Machine-learning estimates, not calculations

Calculations on the (Fe(Zn) + Na(Zn)) complex in InGaZnO₄ [P2/m] (alloy in an ordered configuration) with ML-DFT-HSE06 yield a binding energy of the complex ((Fe(Zn)-Na(Zn)) (q = 0) formed from Fe(Zn) (q = +1) + Na(Zn) (q = -1), isolated defects minus complex) of 0.5 eV.

Calculations on K on Hf's site next to Zr on Hf's site in monoclinic HfO2 [P21/c] with ML-estimated DFT-HSE06 (remark: shallow levels aren't counted) yield a (0/-) CTL below the CBM of 4.65 eV.